## Na2Zn3HfP4 (space group Cm)
ML-r2SCAN meta-GGA results
conduction-band density-of-states effective mass: 0.97 m_0

## wurtz-stannite AgCd2GaS4, Ni-on-Ga substitution (Ni(Ga)), in the growth environment that most promotes this defect
ML-r²SCAN with HSE06 band edges results
remark: further charges may be stable
formation energy at the VBM for charge state +1: 0.80 eV

## K5Se2Bi6 (space group C2/m)
ML-r2SCAN meta-GGA results
elastic constant C12: 14 GPa

## Sr3Si4 (space group Immm)
ML-r2SCAN meta-GGA results
longitudinal elastic wave velocity (v_l): 5.43 km s⁻¹

## MgCd3Se4 (space group P-43m), Gd-on-Cd substitution (Gd(Cd))
ML-DD-RSH-CAM results
remark: further charges may be stable; 4f levels left out
(+1/0) thermodynamic transition level below the conduction band edge: 0.12 eV

## ZnScO4(40-1) surface (space group C2/c)
ML-r²SCAN+rVV10 results
estimated energy gap at the surface: 0.81 eV

## ScTaGe2O8 (space group I-4m2)
ML-r2SCAN meta-GGA results
wavenumber of the most intense infrared band: 686 cm-1

## SrAl2Zn2B2Ir2 (space group C2/m)
ML-r2SCAN meta-GGA results
real part of the dielectric constant at a wavelength of 633 nm: 3.2